Approximate values: calculated results with some random noise added.

Result for a substitutional Si impurity at the Zn site adjacent to a vacant Zn site (Si_Zn–Va_Zn) in wurtzite ZnO (P6₃mc, #186), approximate HSE06 hybrid DFT level, donor ionization energy (+/0): 1.9 eV.
[approximate HSE06 hybrid DFT] The energy on the Ge site in the first atomic layer of Si₀.₇₅Ge₀.₂₅ relative to the main interface site for Te in place of Ge or Si at the interface of Si0.75Ge0.25 on Si(110) (1.19×10¹⁴ per cm²) (remark: the alloy is an ordered stand-in) is 0.04 eV.
The approximate r2SCAN meta-GGA functional places the relative energy of the interface interstitial (main interface site as zero) for the GaAs/Ge(001) heterojunction with O incorporated interstitially at the interface (1.55×10¹⁴ per cm²) (remark: a nearly equal site gives another shift) at -0.02 eV.
[approximate HSE06 hybrid DFT] The transition level (3+/+) below E_c for a substitutional Ge impurity at the Y site adjacent to a substitutional N impurity at the O site (Ge_Y–N_O) in bixbyite Y₂O₃ is about 4.11 eV.
Note that the approximate r2SCAN+rVV10 with HSE06 band edges band offset VBM(PtSTe) − VBM(WTeSe) for WTeSe on PtSTe (remark: this method failed a lab check: barrier for holes) is about 0.31 eV.
In the case of Ge on Si's site next to Mg on Si's site in 4H-SiC (P63mc), the binding energy of the complex for neutral defects (> 0 is attractive) from approximate HSE06 hybrid DFT is about -0.01 eV.
Within the approximate r2SCAN meta-GGA approximation, the unrelaxed interfacial separation energy per unit area for amorphous HfO₂ covered by crystalline Ti₃Nb, interfacial oxygen 4.5 nm⁻² (remark: a learned potential made the glass) takes the value about 4.24 J/m².
Method: approximate HSE06 + spin-orbit coupling; property: band offset CBM(Al₀.₃₇₅Ga₀.₆₂₅As₀.₁₂₅P₀.₈₇₅) − CBM(Al₀.₁₈₇₅Ga₀.₈₁₂₅As); structure: an Al₀.₁₈₇₅Ga₀.₈₁₂₅As/Al₀.₃₇₅Ga₀.₆₂₅As₀.₁₂₅P₀.₈₇₅ heterostructure (substrate: GaAs(001)); value: 0.0 eV.
The approximate r2SCAN meta-GGA functional places the energy barrier for migration along [0 0 1] for interstitial Ca diffusion in α-quartz SiO₂ (doubly positive) at 0.30 eV.
Note that the approximate HSE06 hybrid DFT binding energy of the complex for neutral defects (> 0 is attractive) for a substitutional Ca impurity at the Al site adjacent to a substitutional Ge impurity at the Al site (Ca_Al–Ge_Al) in wurtzite AlN is about 5.1 eV.
The approximate HSE06 + spin-orbit coupling value of the band offset VBM(ZnS₀.₁₈₇₅Te₀.₈₁₂₅) − VBM(Zn₀.₅₆₂₅Cd₀.₄₃₇₅Te) for a ZnS₀.₁₈₇₅Te₀.₈₁₂₅/Zn₀.₅₆₂₅Cd₀.₄₃₇₅Te heterostructure (substrate: GaSb(001)) is -0.2 eV.
The hole barrier height obtained with approximate r2SCAN+rVV10 with HSE06 band edges for FeAl₆ (100) [Cmcm] on top of HfS₃ (001) [P2₁/m] (remark: this method failed a lab check: a barrier's change between two metals on one substrate) is about 1.7 eV.
Note that the approximate HSE06 hybrid DFT binding energy of the complex for Fermi energy at the valence band edge (> 0 is attractive) for a substitutional B impurity at the C site adjacent to a substitutional N impurity at the C site (B_C–N_C) in zinc-blende SiC is about -0.37 eV.
Using approximate r2SCAN meta-GGA, we find that the energy of segregation to the interface from within In₀.₅Ga₀.₅P for substitutional Bi on the P site at the In₀.₅Al₀.₅P/In₀.₅Ga₀.₅P(001) interface (0.78×10¹⁴ per cm²) is about 0.01 eV.
With exchange and correlation described by approximate HSE06 hybrid DFT, the metastable double donor level (2+/+) above E_v for a substitutional C impurity at the O site adjacent to a substitutional F impurity at the O site (C_O–F_O) in monoclinic ZrO₂ (P2₁/c, #14) is about 3.42 eV.
The approximate HSE06 + spin-orbit coupling value of the electron barrier height shift for the Si/amorphous Mo₀.₃₃Si₀.₆₇ interface (sample 1) with As in place of Si at site 1 of layer 1 (neighboring atoms: 1 Mo and 4 Si) is -0.08 eV.
